{"formula": "tetragonal BaMgIrZn2", "sg": "P4/mmm, No. 123", "xc": "ML-DFT (r2SCAN)", "spin polarization of the density of states at the Fermi level [%]": 5}
{"formula": "tetragonal SrAl2Te4", "sg": "P4/nbm, No. 125", "xc": "ML-r2SCAN+rVV10 shifted to the HSE06 gap", "long-wavelength birefringence": 0.186}
{"formula": "CaAu3Ga4", "sg": "P4/mmm", "xc": "ML-DFT (r2SCAN)", "LSPR quality factor −ε′/ε″ (λ = 633 nm)": 0.71}
{"formula": "SrCuCd", "sg": "Pnma", "xc": "ML-DFT (r2SCAN)", "C11 [GPa]": 63}